Values estimated by a neural network for real and hypothetical materials:

With ML-r2SCAN, we obtain for tetragonal Hf15N13SbSc3 (I-4m2) a colour CIELAB (L*) of 80.2.